Neural-network predictions for real and hypothetical materials (not simulated directly)

With ML-r2SCAN, we obtain for P in Ir at 850 K a Gibbs free energy of grain boundary segregation of -1.75 eV. With ML-r2SCAN, we obtain for Pt solute in Au at 800 K a Gibbs free energy of grain boundary segregation of -0.06 eV. Calculations on Cd in hcp Co at 550 K with ML-r2SCAN yield a Gibbs free energy of grain boundary segregation of -0.59 eV. With ML-r2SCAN, we obtain for Mo solute in Al at 650 K a Gibbs free energy of grain boundary segregation of -0.34 eV. Calculations on Ge solute in Co at 750 K with ML-r2SCAN yield a Gibbs free energy of grain boundary segregation of -0.32 eV. Calculations on Ti in Ni at 600 K with ML-r2SCAN yield a Gibbs free energy of grain boundary segregation of -0.40 eV. With ML-r2SCAN, we obtain for Zr in Ta at 550 K a Gibbs free energy of grain boundary segregation of -0.54 eV. Calculations on Se solute in Cu at 900 K with ML-r2SCAN yield a Gibbs free energy of grain boundary segregation of -0.78 eV.